Output of a DFT surrogate for materials that may not exist (not simulated directly):

Calculations on Pb2TiO6 in Pnnm, #58 with ML-HSE06 yield a formation energy of -1.52 eV per atom.